the Ca(111)/IrO2(110) interface was studied in ML-r²SCAN+rVV10 (remark: this method failed a lab check), where its work of interfacial separation per unit area equals 4.19 J m⁻².
Within ML-HSE06 + SOC, the In0.625Al0.125Ga0.25As–Ga0.3125In0.6875P heterointerface, pseudomorphic on GaAs(001) (remark: this method failed a lab check) is found to have a CBO (In0.6875Ga0.3125P relative to In0.625Al0.125Ga0.25As) of 0.32 eV.